Surrogate-model predictions for materials that may not exist (not first-principles results)

Hg2SnSiN4 in I-4 by ML-r²SCAN → static εr 22.2
monoclinic ZrCu2Ba2Se5 in No. 12 by ML-r2SCAN and r2SCAN+rVV10 → static εr 30.2
orthorhombic La2SO6 in No. 41 by ML-HSE → static εr 14.1
monoclinic NiCaAs2O7 in No. 14 by ML-r2SCAN and HSE06 → static εr 8.4
monoclinic Nb2O5 in No. 12 by ML-r2SCAN+rVV10 → static εr 23.2
orthorhombic Al3La2B3Se12 in No. 36 by ML-r2SCANh → static εr 11.5
triclinic CaKP3O9 in No. 2 by ML-r²SCAN → static εr 5.96
monoclinic CaGeSb2O8 in No. 12 by ML-r²SCAN → static εr 11.3
monoclinic Si2As2O7 in No. 5 by ML-r²SCAN → static εr 5.30
monoclinic SnO5Se in No. 15 by ML-r2SCANh → static εr 8.0
tetragonal MgN2O6 in No. 107 by ML-r²SCAN → static εr 4.29
SmPdBi in F-43m by ML-r²SCAN → static εr 21.9
Rb2ThSb2 in P-3m1 by ML-r²SCAN → static εr 16.7
Zn7NiO8 in R3m by ML-r2SCAN+U, with HSE06's ε∞ → static εr 8.9
monoclinic Zn3Gd2O6I2 in No. 15 by ML-r²SCAN → static εr 14.0
tetragonal NbTiInO6 in No. 102 by ML-r²SCAN → static εr 63.8